Estimates for ideal, clean interfaces

| compound | functional | work per unit area to separate the interface into two free surfaces [J/m2] |
|---|---|---|
| Fm-3m Ir(111) on P4/mbm Ta3B2(111) | ML-r²SCAN+rVV10 | 5.54 |
| Pnma ZrGe(001) on Pm-3n Mo3Si(111) | ML-r²SCAN+rVV10 | 3.53 |
| SrAg5(0001)/Mg(0001) interface | ML-r²SCAN+rVV10 | 1.74 |
| Ti2O(0001)/AlB2(0001) interface | ML-r²SCAN+rVV10 | 7.36 |